Within ML-HSE06 with spin-orbit coupling, monoclinic Bi₂Ti₄La₄S₄O₁₃ (space group P2, monoclinic) is found to have an estimated band gap E_g of 1.80 eV.

A (101̄0)-oriented surface of trigonal stannic oxide (SnO₂) (space group P3₂21, trigonal) (from the bulk band edges) was studied in ML-HSE06, where its ionization potential (IP) equals 9.64 eV.

CoBe4Si (space group F-43m) was studied in ML-PBEsol, where its elastic shear modulus equals 134 GPa.

Within ML-r2SCAN, trigonal ordered Ba₁.₅Ca₀.₅P₄IrRh₃ (space group P3̄m1, trigonal) is found to have a plasma energy ħω_p of 3.61 eV.

Within ML-r2SCAN+rVV10 with HSE06 band edges, the GaAs(110)/Bi₂O₂Se(101) heterojunction is found to have a valence band offset of GaAs with respect to Bi₂O₂Se of 0.57 eV.

Within ML-r2SCAN, amorphous SiO₂-ZrO₂-B₂O₃ (molar ratio 71.6:23.2:5.3) (remark: a learned potential made the glass) is found to have a total dielectric constant (electronic + ionic) of 5.81.

orthorhombic Pt₂AlNb (space group Pmm2, orthorhombic) was studied in ML-r2SCAN, where its bulk modulus K equals 222 GPa.

tetragonal FeInSc₁₃B₃ (space group P4̄m2, tetragonal) was studied in ML-r2SCAN, where its bulk modulus K equals 72 GPa.

amorphous SiO2/HfO2 with an oxide layer of 75% Ac and 25% Ho was studied in ML-r2SCAN (remark: a learned potential made the glass; this method failed a lab check; the HfO2 is largely crystalline), where its V_th shift equals -0.538 V.

orthorhombic SnCrLu₂O₈ (space group Pmna, orthorhombic) was studied in ML-B3LYP (remark: without LO-TO splitting), where its ω_max(Γ) equals 866 1/cm.

amorphous Co₇₈B₁₄Hf₈ was studied in ML-r2SCAN (remark: a learned potential made the glass; the modulus is about 15% above a fully relaxed glass's), where its elastic modulus (E) equals 164 GPa.

Within ML-r2SCAN, a (101̄1)-oriented surface of rhombohedral Co₃S₂ (space group R3̄m, rhombohedral) is found to have a γ_surf of 0.79 J/m^2.